Surrogate-model predictions

| Formula | Theory | Work of separation [J/m²] |
|---|---|---|
| hexagonal Zr(0001)/trigonal IrGe4(10-10) | estimated r²SCAN+rVV10 | 3.58 |
| fcc Co(111)/β′-TaRu(110) | estimated r²SCAN+rVV10 | 4.96 |